Predictions of a model fitted to DFT for real and hypothetical materials (not first-principles results)

We ran ML-r2SCAN meta-GGA on KCuF4 (space group P21/c) and found that its hole effective mass along the c axis is 5.5 m0.
When Fr2Ti5O11 (space group C2/m) is calculated with ML-r2SCAN meta-GGA, the hole effective mass along the c axis is 8.5 m0.
When Cs8Rb2ZrSn2Cl18 (space group R-3c) is calculated with ML-r2SCAN+rVV10, the hole effective mass along the c axis is 8.2 m0.
When FrDy2Ag3Se5 (space group Cmcm) is calculated with ML-r2SCAN+rVV10, the hole effective mass along the c axis is 0.74 m0.